At the ML-HSE06 + SOC level, In0.6875Ga0.3125As0.5625P0.4375/Cd0.625Mg0.375S0.6875Se0.3125 on AlP0.3125Sb0.6875(001) (remark: this method failed a lab check) shows a hole barrier from the first layer into the second of 1.29 eV.
According to ML-r²SCAN+rVV10, a-Ag0.33Ge0.1Te0.57 (remark: a learned potential made the glass) has a Young's modulus of 34.1 GPa.
According to ML-r2SCAN meta-GGA, lithium iron(III) oxide (Fd-3) has a static dielectric constant of 24.4.
According to ML-HSE06 hybrid DFT, a C substitutional on O in germanium monoxide (Pca2_1) (remark: further charges may be stable) has a transition level above valence band (0/-1) of 0.74 eV.
According to ML-HSE06 hybrid DFT, potassium silver copper chloride (K3AgCu2Cl8) (P-3m1) has an estimated band gap of 0.04 eV.
At the ML-r²SCAN+U level, calcium manganese oxide (CaMn4O5) (C2/m) (temperature: 300 K) shows an isotopically pure lattice thermal conductivity of 6.3 W/(m K).
At the ML model of a learned potential level, amorphous As23Ge8Se43Te26 shows a density of 4.61 g/cm³.
According to ML-r²SCAN+rVV10, La3Ga3Bi2Te2S (P4mm) has a plasma frequency of 3.78 eV.
At the ML-r²SCAN+rVV10 level, a (011)-oriented CaTa2Bi2Pd14Rh2 surface (Pm) shows a surface energy of 1.66 J/m2.
According to ML-r2SCAN meta-GGA, a-SiAlScYOxNy (Si:Al:Sc:Y = 51:29:14:6, O:N = 94:6) (remark: a learned potential made the glass) has a formation energy of -3.00 eV/atom.
At the ML-r²SCAN+rVV10 with HSE06 band edges level, Cu3NbS4 (100) covered by Ag (100), coincidence cell 4 (remark: this method failed a lab check) shows an electron barrier of 0.73 eV.
According to ML-r2SCAN meta-GGA, the (01-13) surface of Zr4Fe18Ir2Pd3 (P-3m1) has a surface energy of 2.28 J/m2.
According to ML-HSE06 + SOC, the junction between GaAs1−xPx (x = 0.375) and AlxGa1−xAs (x = 0.3125) on a (001) GaAs substrate (remark: this method failed a lab check) has an electron barrier from the first layer into the second of 0.03 eV.
According to ML-r2SCAN meta-GGA, a neutral vacant Sr site in SrSm3Ge4I3O24 (P321) (under strontium-rich conditions) has a formation energy of 11.99 eV.
According to ML-HSE06 hybrid DFT, Mg2Ga12Fe3Ni3Rh6O35 (P321) has an estimated band gap of 2.28 eV.
According to ML-r2SCAN meta-GGA, Au7Se (Fm-3m) has an estimated band gap of 0.00 eV.